Estimated by a model fitted to DFT

Fm-3m Rb2O(111) on Fm-3m PbF2(110) by ML-estimated r²SCAN+rVV10 => work of separation (WoS) 0.6 J/m^2